| crystal | method | remark | work of adhesion [J/m²] |
|---|---|---|---|
| two-layer NiPtTe4 slab | ML-r2SCAN+rVV10 | this method failed a lab check | 0.563 |
| two-layer SnPHO3 slab | ML-r2SCAN+rVV10 | this method failed a lab check | 0.320 |